Values estimated by a neural network for materials that may not exist (not simulated directly)

crystal  symmetry  system  functional  remark  result
KBaGeNbO6  No. 198  temperature: 300  ML-DFT (r2SCAN)  -  average LTC at room temperature excluding isotope scattering, from r2SCAN Boltzmann transport calculations 2.90 W/(m K)
CaCuSn3  No. 65  -  ML-DFT (r2SCAN)  -  formation enthalpy -0.29 eV atom⁻¹
CuAlSnS4  I-4  F on S's site, in the growth that favours it most  ML-r2SCAN with HSE06 band edges  further charges may be stable  formation energy for EF in the middle of the band gap 1.67 eV
amorphous Ni84Bi6Zn6Nb4 oxide  -  -  ML-r2SCAN with HSE06's shift  a learned potential made the glass; this method failed a lab check  estimated optical band gap Eg from the Tauc plot 3.68 eV
LaAu2B  No. 180  neutral vacant gold site, Au-rich  ML-DFT (r2SCAN)  -  energy of formation 1.35 eV
Li2CaSi  No. 215  calcium on the lithium site, at the defect's most favorable μ limit  ML-r2SCAN with HSE06 band edges  further charges may be stable  formation energy for EF in the middle of the band gap 0.72 eV
Cs4BeZn4CdO8  P21  -  ML-DFT (r2SCAN)  without LO-TO splitting  top zone-centre optical mode 764 cm^-1
Cd2NiMoO6  I4/m  (110) surface, from the bulk band edges  ML-r2SCAN+U  -  E_vac − E_VBM 6.15 eV
AlVO4(11-23)  No. 155  from the bulk band edges  ML-hybrid DFT (HSE06)  -  E_vac − E_VBM 9.11 eV
K(110) on YF3(111) (β-YF3 structure)  -  -  ML-r2SCAN+rVV10 with HSE06 band edges  -  φBn 2.27 eV
LiMg3Rh2  No. 227  -  ML-DFT (r2SCAN)  -  formation enthalpy -0.37 eV atom⁻¹
CaPt4Zn8  No. 139  -  ML-DFT (r2SCAN)  -  estimated band gap 0.00 eV
RbInTe2  Pmna  -  ML-DFT (r2SCAN)  -  high-frequency dielectric constant 5.90
orthorhombic SrBi2Ta2O9(100) with a D022 NbGa3(001) overlayer  -  -  ML-r2SCAN+rVV10 with HSE06 band edges  this method failed a lab check  φBn 0.74 eV
gallium-antimony-tellurium-selenium glass (7 at.% Ga, 31 at.% Sb, 24 at.% Te and 38 at.% Se)  -  -  ML-r2SCAN+D3  a learned potential made the glass  estimated band gap excluding tail states 1.27 eV
Nb6WMo  No. 139  -  ML-DFT (r2SCAN)  -  incompressibility 201 GPa